Surrogate-model predictions (not first-principles results)

[ML-r2SCAN shifted to the HSE06 gap] Cs2O12Te3Zr [#166]: onset of direct absorption at 1 per μm = 4.3 eV
[ML-r2SCAN+rVV10 shifted to the HSE06 gap] C6H12CaO12Zn [#15]: onset of direct absorption at 1 per μm = 6.4 eV
[ML-r2SCAN shifted to the HSE06 gap] CsH2O4P [#43]: onset of direct absorption at 1 per μm = 8.2 eV
[ML-r2SCAN+rVV10 shifted to the HSE06 gap] Au2O7Te2 [#32]: onset of direct absorption at 1 per μm = 3.0 eV
[ML-r2SCAN+rVV10 shifted to the HSE06 gap] MnSn2Se3 [Aea2]: onset of direct absorption at 1 per μm = 1.3 eV
[ML-r2SCAN shifted to the HSE06 gap] Cs2Mn2Na20Pu6S23 [#59]: onset of direct absorption at 1 per μm = 2.0 eV
[ML-r2SCAN+rVV10 shifted to the HSE06 gap] Bi3N28SbSr2Zn [#11]: onset of direct absorption at 1 per μm = 3.1 eV
[ML-r2SCAN+rVV10 shifted to the HSE06 gap] SrBaSn2Te4 [P2/m]: onset of direct absorption at 1 per μm = 1.9 eV